A fitted model's guesses for possibly hypothetical materials (not simulated directly)

According to ML-r²SCAN, Zr₃Ir₄Si₄ (Immm, no. 71) has a bulk elastic modulus of 219 GPa.
According to ML-r²SCAN, Ba₄SrIn₆ (R3̄m, no. 166) has a bulk elastic modulus of 26.3 GPa.
At the ML-r2SCAN+U level, AlV(GaO₃)₂ (R3̄, no. 148) shows a bulk elastic modulus of 228 GPa.
According to ML-r2SCAN+rVV10, CsNa₂AuS₂ (Pnnm, no. 58) has a bulk elastic modulus of 25.1 GPa.